Task: estimate the ML-r2SCAN result for YLi3In2 (P-3m1).
Answer: imaginary part of the dielectric function at 633 nm 14.0

Q: What does ML-r2SCAN give for Y9Al2Fe4Pt12 (C2/m)?
A: The imaginary part of the dielectric function at 633 nm is 18.3.

Q: What does ML-r2SCAN give for Sr2LaZn2 (P4/mbm)?
A: The imaginary part of the dielectric function at 633 nm is 13.7.

Task: estimate the ML-r2SCAN result for ScTa2V3Co3 (C2/m).
Answer: imaginary part of the dielectric function at 633 nm 30.4

Q: What does ML-r2SCAN give for CaLaIn4 (Imm2)?
A: The imaginary part of the dielectric function at 633 nm is 24.4.

Task: estimate the ML-r2SCAN result for Ba3SrZn2In6 (C2/m).
Answer: imaginary part of the dielectric function at 633 nm 17.6

Task: estimate the ML-r2SCAN result for Nb3Ru2Au (P4/mmm).
Answer: imaginary part of the dielectric function at 633 nm 31.7

Task: estimate the ML-r2SCAN result for ScMo2Ga (Cmcm).
Answer: imaginary part of the dielectric function at 633 nm 26.5

Task: estimate the ML-r2SCAN result for La2PdAuSb2 (P-6m2).
Answer: imaginary part of the dielectric function at 633 nm 18.8

Q: What does ML-r2SCAN give for MgNi2Ge (Fm-3m)?
A: The imaginary part of the dielectric function at 633 nm is 10.0.

Q: What does ML-r2SCAN give for HfWB (P63/mmc)?
A: The imaginary part of the dielectric function at 633 nm is 22.0.

Q: What does ML-r2SCAN give for BaAu8As4 (I4/m)?
A: The imaginary part of the dielectric function at 633 nm is 18.8.

Task: estimate the ML-r2SCAN result for Cu2H (P-3m1).
Answer: imaginary part of the dielectric function at 633 nm 6.2

Q: What does ML-r2SCAN give for Au4In3Ga3 (P3m1)?
A: The imaginary part of the dielectric function at 633 nm is 26.1.

Q: What does ML-r2SCAN give for Sb6C2SeS3 (C2/m)?
A: The imaginary part of the dielectric function at 633 nm is 13.4.

Q: What does ML-r2SCAN give for NaAl4 (Cmcm)?
A: The imaginary part of the dielectric function at 633 nm is 35.1.

Task: estimate the ML-r2SCAN result for Ba3Pt2Ni9 (Immm).
Answer: imaginary part of the dielectric function at 633 nm 17.6

Q: What does ML-r2SCAN give for Cu4O3Ga (R-3m)?
A: The imaginary part of the dielectric function at 633 nm is 4.3.

Q: What does ML-r2SCAN give for NaNi4Bi2Sb (Amm2)?
A: The imaginary part of the dielectric function at 633 nm is 14.4.

Q: What does ML-r2SCAN give for ScFeCo7Si3Pt5 (P42/m)?
A: The imaginary part of the dielectric function at 633 nm is 25.9.

Q: What does ML-r2SCAN give for Pd12Sn3P (P4/mmm)?
A: The imaginary part of the dielectric function at 633 nm is 35.4.

Task: estimate the ML-r2SCAN result for Pr9Mg4ZnNi3Rh (P3m1).
Answer: imaginary part of the dielectric function at 633 nm 18.6

Task: estimate the ML-r2SCAN result for NiAgSb2 (P-3m1).
Answer: imaginary part of the dielectric function at 633 nm 22.5

Q: What does ML-r2SCAN give for LaZn2W4 (C2/c)?
A: The imaginary part of the dielectric function at 633 nm is 25.5.

Q: What does ML-r2SCAN give for Mg4PtCu2 (R-3m)?
A: The imaginary part of the dielectric function at 633 nm is 16.4.

Task: estimate the ML-r2SCAN result for La4In2Sn5 (P2/m).
Answer: imaginary part of the dielectric function at 633 nm 20.5

Q: What does ML-r2SCAN give for HfTiAlSc (I-42m)?
A: The imaginary part of the dielectric function at 633 nm is 21.0.

Task: estimate the ML-r2SCAN result for Mg11Cu4In9 (Cmmm).
Answer: imaginary part of the dielectric function at 633 nm 19.1

Task: estimate the ML-r2SCAN result for AlFe13Si2Ni (Pmma).
Answer: imaginary part of the dielectric function at 633 nm 21.1

Q: What does ML-r2SCAN give for Ba2Zn3AuSn4 (P-4m2)?
A: The imaginary part of the dielectric function at 633 nm is 20.6.

Q: What does ML-r2SCAN give for LaCu2Ga (R-3m)?
A: The imaginary part of the dielectric function at 633 nm is 12.3.

Task: estimate the ML-r2SCAN result for RhAuSi2 (R-3m).
Answer: imaginary part of the dielectric function at 633 nm 15.7